Formula & Space group & System & Method & Remark & Result \\
\hline
Nb$_2$Ga$_3$Ge$_3$Te$_{10}$ & R3m & - & ML-PBEsol & - & ΔH$_f$ -0.25 eV per atom \\
Li$_2$FeO$_2$(OH) & Pnma & - & ML-HSE06 & - & predicted bandgap 3.44 eV \\
MgCd$_3$SiGe$_3$O$_{12}$ & P2$_1$/m & - & ML-r2SCAN+rVV10 & - & predicted bandgap 2.65 eV \\
Cs$_3$Gd(BH$_4$)$_6$ & P2$_1$/c & - & ML-r2SCAN & - & hole effective mass 7.1 m_e \\
MgAl4SiP6 & P42/mmc & at 300 K & ML-r2SCAN & - & isotopically pure lattice thermal conductivity 34 W m-1 K-1 \\
MgSiAsP & I2$_1$2$_1$2$_1$ & V$_{\mathrm{P}}$ & ML-DD-RSH-CAM & further charges may be stable & (+/0) thermodynamic transition level above the valence band edge 1.03 eV \\
C$_9$H$_{11}$AlO$_2$Te & P-1 & - & ML-r2SCAN+rVV10 & - & hole effective mass 5.2 m_e \\
C$_{22}$H$_{25}$NO$_5$S & P2$_1$ & - & ML-r2SCAN+rVV10 & - & hole effective mass 14.1 m_e \\
ZrBi on Si(111), with segregated Se & - & - & ML-r2SCAN with HSE06 band edges & this method failed a lab check & Schottky barrier to the conduction band 0.27 eV \\
CaSr$_3$O$_4$ & Imm2 & - & ML-r2SCAN & - & ΔH$_f$ -2.96 eV per atom \\
Ti$_3$TaIn$_2$(1 1 2) slab & P4/mmm & - & ML-r2SCAN & - & OH adsorption energy (r2SCAN) -2.50 eV \\
Bi3Sc2Ga3O12 & Cm & - & ML-r2SCAN & - & ΔH$_f$ -2.21 eV per atom \\
Ti$_3$S$_4$(11-20) slab & P-6m2 & - & ML-RPBE & - & ΔE_H (RPBE) -0.48 eV \\
Co2CdO3 & P-3m1 & (10-12) surface, from the bulk band edges & ML-HSE06 & - & ionization potential 5.03 eV \\
α-barium aluminum pentafluoride & - & - & ML-r2SCAN+D4 & - & ΔH$_f$ -3.92 eV per atom \\
Co$_3$Sn$_2$B$_2$(2 1 -1) slab & P2/m & - & ML-r2SCAN & - & electron work function 4.68 eV \\